Properties predicted by machine learning for possibly hypothetical materials:

ScMnFeWO6 (space group P2_1/c) was studied in ML-r2SCAN+U, where its formation enthalpy equals -2.43 eV/atom.
Within ML-DFT-r2SCAN, CaPd3Ge7 (space group P-3) is found to have a formation enthalpy of -0.28 eV/atom.
Ho7Lu14Zr8Bi22 (space group P-3m1) was studied in ML-DFT-r2SCAN, where its formation enthalpy equals -0.72 eV/atom.
Within ML-r2SCAN+rVV10, Rb3TlU2Se6 (space group C2/m) is found to have a formation enthalpy of -1.43 eV/atom.